Within ML-DFT-r2SCAN, a neutral N-site vacancy in MgP$_2$N$_4$ [#122] (nitrogen-rich environment) is found to have an energy of formation of 3.71 eV.